Estimates for ideal, clean interfaces

At the ML-estimated r2SCAN+rVV10 level, hexagonal NbN(10-11) deposited on cubic HoTl(100) shows a work per unit area to separate the interface into two free surfaces of 3.4 J/m2.
At the ML-estimated r2SCAN+rVV10 level, cubic Co2MnSi(110) deposited on face-centered cubic Al(110) shows a work per unit area to separate the interface into two free surfaces of 3.5 J/m2.
According to ML-estimated r2SCAN+rVV10, body-centered cubic Ag3PO4(110) deposited on rhombohedral GeTe(11-20) has a work per unit area to separate the interface into two free surfaces of 1 J/m2.
At the ML-estimated r2SCAN+rVV10 level, body-centered cubic Li(110) deposited on orthorhombic Sr3GeO(001) (remark: this method failed a lab check: work of separation) shows a work per unit area to separate the interface into two free surfaces of 0.7 J/m2.
According to ML-estimated r2SCAN+rVV10, P6/mmm TaB2(10-11) on R-3m PdCoO2(01-12) has a work per unit area to separate the interface into two free surfaces of 2.2 J/m2.
At the ML-estimated r2SCAN+rVV10 level, tetragonal FeGa3(111) deposited on hexagonal BaAgP(0001) shows a work per unit area to separate the interface into two free surfaces of 1.3 J/m2.
At the ML-estimated r2SCAN+rVV10 level, Pmmn TaNi3(010) on I4/mmm NbPd3(001) shows a work per unit area to separate the interface into two free surfaces of 4.9 J/m2.
At the ML-estimated r2SCAN+rVV10 level, rhombohedral Ni3S2(10-11) deposited on B3 AlSb(100) (remark: this method failed a lab check: work of separation) shows a work per unit area to separate the interface into two free surfaces of 1 J/m2.
According to ML-estimated r2SCAN+rVV10, hexagonal ScAl3C3(0001) deposited on hexagonal GaN(0001)A has a work per unit area to separate the interface into two free surfaces of 3.7 J/m2.
At the ML-estimated r2SCAN+rVV10 level, body-centered cubic Nb(110) deposited on SiO2(001) (I-42d) (remark: this method failed a lab check: work of separation) shows a work per unit area to separate the interface into two free surfaces of 2.7 J/m2.
At the ML-estimated r2SCAN+rVV10 level, cubic TiIr3(111) deposited on cubic ZrRu(111) shows a work per unit area to separate the interface into two free surfaces of 4.6 J/m2.
At the ML-estimated r2SCAN+rVV10 level, orthorhombic Bi2GeO5(110) deposited on cubic Cu3NbSe4(110) shows a work per unit area to separate the interface into two free surfaces of 0.9 J/m2.
At the ML-estimated r2SCAN+rVV10 level, hexagonal Ta4AlC3(0001) deposited on tetragonal FePd(001) shows a work per unit area to separate the interface into two free surfaces of 5 J/m2.
At the ML-estimated r2SCAN+rVV10 level, tetragonal TiAlN2(001) [rock salt (100)] deposited on cubic TiW(110) [bcc (110)] shows a work per unit area to separate the interface into two free surfaces of 3.3 J/m2.
At the ML-estimated r2SCAN+rVV10 level, Pm-3m BaMoO3(110) on Fm-3m GeTe(111) (remark: this method failed a lab check: work of separation) shows a work per unit area to separate the interface into two free surfaces of 0.7 J/m2.
At the ML-estimated r2SCAN+rVV10 level, I4/mcm V5Si3(100) on I4/mmm In(110) shows a work per unit area to separate the interface into two free surfaces of 2.9 J/m2.
At the ML-estimated r2SCAN+rVV10 level, cubic Mo3Ge(111) deposited on monoclinic Pt6Si5(001) shows a work per unit area to separate the interface into two free surfaces of 4.3 J/m2.
According to ML-estimated r2SCAN+rVV10, Ca(001) in contact with LaOCl(001) (matlockite type) (remark: this method failed a lab check: a work of adhesion's change between two substrates) has a reversible work per unit area to separate the interface into two free surfaces of 0.4 J/m2.
At the ML-estimated r2SCAN+rVV10 level, P-Ti3AlC(110) deposited on cubic PbSe(100) (remark: this method failed a lab check: work of separation) shows a work per unit area to separate the interface into two free surfaces of 2.9 J/m2.
According to ML-estimated r2SCAN+rVV10, hexagonal TaB2(10-11) deposited on bcc Cs(111) has a work per unit area to separate the interface into two free surfaces of 0.7 J/m2.
According to ML-estimated r2SCAN+rVV10, Au(001) in contact with RuO2(110) (rutile type) (remark: this method has passed no lab check, and failed one on pairs that react) has a reversible work per unit area to separate the interface into two free surfaces of 1.4 J/m2.
According to ML-estimated r2SCAN+rVV10, cubic FeCo(110) deposited on orthorhombic ScAlN2(010) [wurtzite (10-10)] (remark: this method failed a lab check: work of separation) has a work per unit area to separate the interface into two free surfaces of 2.1 J/m2.
At the ML-estimated r2SCAN+rVV10 level, hexagonal WN(10-10) deposited on orthorhombic Y4C5(010) shows a work per unit area to separate the interface into two free surfaces of 2.1 J/m2.
At the ML-estimated r2SCAN+rVV10 level, cubic BaNbO3(111) deposited on HfO2(011) (Pbca) (remark: this method failed a lab check: work of separation) shows a work per unit area to separate the interface into two free surfaces of 2.1 J/m2.